Calculated results with some random noise added

diamond cubic silicon in No. 227, H interstitial adjacent to a N interstitial (H_i–N_i)
functional: approximate HSE06
pair binding energy for H_i^• + N_i′ ⇌ (H_i-N_i)^× (isolated defects minus complex): 2.36 eV

monoclinic HfO2 in P21/c, Ca on Hf's site next to Sc on Hf's site
functional: approximate HSE06
remark: the host may rearrange around Ca_Hf–Sc_Hf(0); the host may rearrange around Ca_Hf(0)
pair binding energy for neutral defects (isolated defects minus complex): 0.89 eV

calcium fluoride in No. 225, La_i migration, fluorite-type, triply positive
functional: approximate HSE06
barrier to long-range migration in three dimensions: 2.76 eV

zinc-blende InP in F-43m, P on In's site next to a vacancy of In
functional: approximate HSE06
remark: P_In–v_In(+1) can rearrange into a lower defect; P_In–v_In can rearrange into a lower defect
(+1/0) donor level above the valence band: 0.56 eV

HfZrO4 in Pc, C on O's site next to Ta on Hf's site, an ordered alloy
functional: approximate HSE06
(-1/-3) transition level above the valence band: 5.18 eV

c-boron nitride, B-site Mg adjacent to N-site O (MgB–ON)
functional: approximate HSE06
pair binding energy for neutral defects (isolated defects minus complex): 6.77 eV

TiO2 in I41/amd, Ar migration by the interstitial mechanism, anatase, charge 0
functional: approximate r2SCAN
barrier to long-range migration in three dimensions: 1 eV

cubic Sc2O3 in Ia-3, F on O's site next to N on O's site
functional: approximate HSE06
remark: the host may rearrange around F_O–N_O(+5)
pair binding energy for F_O^• + N_O^•••• ⇌ (F_O-N_O)^••••• (isolated defects minus complex): -1.22 eV

zinc-blende gallium antimonide in No. 216, Ga-site Be adjacent to a Ga vacancy defect (BeGa–VGa)
functional: approximate HSE06
pair binding energy for Be_Ga′ + Vac_Ga′′ ⇌ (Be_Ga-Vac_Ga)′′′ (isolated defects minus complex): -0.1 eV

β-silicon nitride in No. 176, N-site C adjacent to an O interstitial (C_N–O_i)
functional: approximate HSE06
acceptor ionization energy (0/-1): 1.32 eV

lanthanum oxide in No. 164, diffusion of La-site Mg via La vacancies, hexagonal, net charge -4
functional: approximate r2SCAN
remark: The guest and the vacancy have formal charges of one sign, so they may repel, and be kept together only by the definition
Em in the (0 0 1) plane: 1.64 eV

cubic diamond (carbon), As substitutional adjacent to a S substitutional (AsC–SC)
functional: approximate HSE06
remark: As_C–S_C(+1) has rearranged away from the named sites; the host may rearrange around As_C–S_C(+1)
(+2/+1) double donor level above the valence band: 1.23 eV

germanium dioxide in No. 152, Zr_i migration, α-quartz, doubly positive
functional: approximate r2SCAN
remark: At the highest saddle the closed shell isn't the lowest electronic state
migration barrier along [0 0 1]: 2.01 eV

alpha-gallium nitride, Ga-site B adjacent to Ga-site Be (BGa–BeGa)
functional: approximate HSE06
pair binding energy for B_Ga^× + Be_Ga′ ⇌ (B_Ga-Be_Ga)′ (isolated defects minus complex): -0.41 eV

alpha-quartz silica in No. 154, Si-site Mg adjacent to a H interstitial (Mg_Si–H_i)
functional: approximate HSE06
pair binding energy for Mg_Si′′ + H_i^• ⇌ (Mg_Si-H_i)′ (isolated defects minus complex): 3.52 eV

indium oxide in No. 206, Mo_i migration, bixbyite, net charge +6
functional: approximate r2SCAN
remark: r2SCAN's barrier changed by -0.56 eV from the smaller supercell to the larger, so it may not be converged in the cell's size; In r2SCAN another form that isn't compact lies up to 0.7 eV below the one that the barrier counts from; The lowest form's or the saddle's largest moves, in the smaller cell and then in HSE06, add up to over 0.8 Å, so HSE06's value is less sure
barrier to long-range migration in three dimensions: 3.02 eV

diamond-cubic germanium in No. 227, B substitutional adjacent to a B substitutional (BGe–BGe)
functional: approximate HSE06
pair binding energy for B_Ge′ + B_Ge′ ⇌ (B_Ge-B_Ge)′′ (isolated defects minus complex): -0.63 eV

zinc-blende CdTe in F-43m, vacancy of Te next to interstitial H
functional: approximate HSE06
(+1/-1) transition level above the valence band: 1.67 eV

IGZO in No. 10, Zn-site Al adjacent to an O vacancy defect (AlZn–VO), long-range-ordered alloy
functional: approximate HSE06
pair binding energy for Al_Zn^• + Vac_O^× ⇌ (Al_Zn-Vac_O)^• (isolated defects minus complex): -0.32 eV

4H-silicon carbide, Si-site Mg adjacent to a F interstitial (Mg_Si–F_i)
functional: approximate HSE06
pair binding energy for Mg_Si′′ + F_i′ ⇌ (Mg_Si-F_i)′′′ (isolated defects minus complex): -0.33 eV

alumina in No. 167, Br_i migration, corundum, singly negative
functional: approximate r2SCAN
barrier to long-range migration in three dimensions: 1.4 eV

wurtzite BeO in P63mc, B on Be's site next to a vacancy of O
functional: approximate HSE06
remark: B_Be–v_O(-3) can rearrange into a lower defect; B_Be–v_O(-5) can rearrange into a lower defect; B_Be–v_O(-5) is lower with its parts further apart; some electrons of B_Be–v_O(-5) may be the host's own; B_Be–v_O(-5) may not be converged; B_Be–v_O can rearrange into a lower defect
(-3/-5) transition level above the valence band: 9.46 eV

β-gallium oxide, Ga-site Zr adjacent to a Ga vacancy defect (ZrGa–VGa)
functional: approximate HSE06
remark: Zr_Ga–v_Ga can rearrange into a lower defect; v_Ga can rearrange into a lower defect
pair binding energy for Zr_Ga^• + Vac_Ga′ ⇌ (Zr_Ga-Vac_Ga)^× (isolated defects minus complex): 0.31 eV

wurtzite aluminum nitride in No. 186, Al-site Ti adjacent to Al-site Zr (TiAl–ZrAl)
functional: approximate HSE06
(-1/-2) double acceptor level below the conduction band: 0.13 eV

m-zirconia, Zr-site Si adjacent to Zr-site Sr (SiZr–SrZr)
functional: approximate HSE06
remark: the host may rearrange around Si_Zr–Sr_Zr(0); the host may rearrange around Sr_Zr(0)
pair binding energy for Si_Zr^× + Sr_Zr^× ⇌ (Si_Zr-Sr_Zr)^× (isolated defects minus complex): 1.53 eV

cuprite cuprous oxide, Cu-site Zn adjacent to a H interstitial (Zn_Cu–H_i)
functional: approximate HSE06
acceptor ionization energy (0/-1): 1.81 eV

2H-MoS2 in P63/mmc, F on S's site next to Ti on Mo's site
functional: approximate HSE06
acceptor ionization energy (0/-1): -0.01 eV

Ag in Fm-3m, Mo migration by the vacancy mechanism, fcc, on Ag's site, paired with a vacancy of Ag
functional: approximate r2SCAN
barrier to long-range migration in three dimensions: 0.69 eV

CuAu-type In0.5Ga0.5As, As-site C adjacent to As-site C (CAs–CAs), long-range-ordered alloy
functional: approximate HSE06
pair binding energy for C_As′ + C_As′ + 4 h⁺ ⇌ (C_As-C_As)^•• (isolated defects minus complex): 1.46 eV